Se-doped hcp-Co at 550 K | ML-r2SCAN | free energy change per solute atom on segregation from the bulk to grain boundaries: -0.72 eV
lead zirconium tin oxide (Pb4ZrSn3O12) in I4mm, oxygen vacancy (Va_O) diffusion, ion charge: -2, path: the easiest | ML-HSE06 on a learned potential's paths | migration energy: 0.57 eV
ScB3O6 in Pbcn | ML-r2SCAN, quasi-harmonic to first order | r²SCAN orientation-averaged coefficient of linear thermal expansion at room temperature: 4.9 10⁻⁶/K
a-Si0.98Zr0.02O2 | ML-r2SCAN (remark: a learned potential made the glass) | static relative permittivity: 3.85
SnMg3P2Se2 in Pnma, temperature: 300 | ML-r2SCAN+rVV10 | isotope-pure κph at room temperature, averaged over directions (BTE, r2SCAN): 5.4 W m-1 K-1
Ba-Au compound BaAu in Imm2 | ML-r2SCAN | electrical resistivity at 300 K: 38.4 μΩ-cm
Mo5Ge3(100)/BaAgSb(11-20), lattice match 3 | ML-r2SCAN+rVV10 with HSE06 band edges (remark: this method failed a lab check) | Ec − EF at the interface: 0.30 eV
Al0.1875Ga0.8125P/Al0.375Ga0.625As0.4375P0.5625 heterojunction (substrate: GaAs(001)) | ML-HSE06 with spin–orbit coupling (remark: this method failed a lab check) | conduction band offset ΔEc (positive if lower in the first layer): 0.15 eV
Ni3PdPt2GeIn2 in Amm2 | ML-r2SCAN | shear modulus G: 45.4 GPa
Bi-Pd-Au compound Bi4Pd3Au in Pmm2 | ML-r2SCAN | compression modulus: 91 GPa
TlI(001) covered by Hf2Ge(211) | ML-r2SCAN+rVV10 (remark: this method failed a lab check) | ideal work of separation: 1.17 J m⁻²
cobalt silver oxide (Co15Ag6O26) in Cmcm, oxygen vacancy (Va_O) diffusion, path: the easiest | ML-r2SCAN on a learned potential's paths | migration energy: 1.42 eV
SrGe3O9 in P21/m | ML-r2SCAN | predicted bandgap: 2.62 eV
BiCa2Ba2SbN in I4mm | ML-r2SCAN+rVV10 | ΔHf: -1.18 eV per atom
a-Al0.37Hf0.26Si0.24Y0.13O1.75 | ML-r2SCAN+rVV10 (remark: a learned potential made the glass) | formation energy: -3.38 eV per atom
a-Sn0.62Ge0.38O2 | ML-r2SCAN+rVV10 (remark: a learned potential made the glass) | mass per unit volume: 5.69 g/cm³
KGeSb in R3m, temperature: 300 | ML-r2SCAN | isotope-pure κph at room temperature, averaged over directions (BTE, r2SCAN): 3.10 W m-1 K-1
Hf5Si3 on Si(111), with segregated Be | ML-r2SCAN | specific interfacial energy: 0.93 J m⁻²
Pbcn BiVO4(010) on Pnma YFeO3(100) | ML-r2SCAN+rVV10 with HSE06 band edges | valence band offset ΔEv (positive if lower in the substrate): -0.58 eV
In(101) on MgCO3(10−14) (calcite structure) | ML-r2SCAN+rVV10 with HSE06 band edges | Ec − EF at the interface: 2.35 eV
P63/mmc Ti2AlN(0001) on I-42d ZnGeAs2(100), fit 2 | ML-r2SCAN+rVV10 (remark: this method failed a lab check) | ideal work of separation: 3.23 J m⁻²
fcc nickel, isolated In solute atom | ML-r2SCAN | ΔH_sol (elemental solute reference): 0.38 eV
scandium ruthenium gold silicide (Sc3RuAu3Si2) in P-62m | ML-r2SCAN | predicted bandgap: 0.00 eV
β-Ga2O3/β-Al0.5In0.5GaO3 on β-AlIn0.5Ga0.5O3(010) | an ML model of a dielectric-dependent hybrid with spin–orbit coupling (remark: this method failed a lab check) | valence band offset ΔEv (positive if lower in the second layer): -0.17 eV
Li-Cu-Al compound Li2CuAl in Fm-3m, (1 0 0) surface plane | ML-r2SCAN | workfunction: 3.06 eV
iron oxide (Fe5O7) in Cm | ML-PBEsol+U | high-frequency dielectric constant ε∞: 9.4
Cu(111) on CaO(110) (rock salt structure) | ML-r2SCAN+rVV10 (remark: this method failed a lab check) | ideal work of separation: 1.43 J m⁻²
AgC3O3N2Li3Te in P21/c | ML-r2SCAN+D4 | predicted bandgap: 2.23 eV
CdRbSbSe3 in C2/m, neutral vacant rubidium site (VRb), Rb-rich conditions | ML-r2SCAN+rVV10 | ΔEf: 3.83 eV
Ge(110) covered by Pd3B(010) | ML-r2SCAN+rVV10 (remark: this method failed a lab check) | ideal work of separation: 2.71 J m⁻²
hafnium chromium nitride (HfCrN2) in I41/amd | ML-r2SCAN | electrical resistivity at 300 K: 27.3 μΩ-cm
cesium potassium copper oxide (CsK2CuO2) in Cc | ML-r2SCAN+rVV10 | electron band mass: 0.76 m_0